Estimates, from a fitted model

Columns: ML-estimated bandgap [eV]; ML-estimated bulk modulus [GPa]; ML-estimated formation enthalpy [eV/atom]
ZnCu2O3, 1.4 90 -1.07
Ni0.25As2Ru0.75 [Pnnm], 0.55 150 -0.34
K0.3Rb0.7Ag3Se2, 0.9 36 -0.50
Rb3Nb3B4Pb6S21, 2.0 27 -0.82
In0.87Ga0.13Sb, 0.24 48 -0.15
SrH2C6Cl3S0.6Se0.4, 2.9 16 -0.43
La2VNiCl6, 1.4 40 -2.07
Y2Se2O, 2.3 80 -2.81
Na2ZrRe2TeO10, 2.6 60 -2.10
V2Te3S8, 1.0 26 -0.42
Na6Al6Tl2ZnSe14, 2.6 28 -1.11
Eu2OS6Si2Zn, 2.6 53 -1.74
LiCu2.95Ag0.05TiSe4 [P-43m], 1.9 47 -0.78
SiMg6In2Se11, 2.6 41 -1.12
Nd3AlCuSe7, 1.9 59 -1.67
O18S5Sr2V3, 2.4 43 -2.09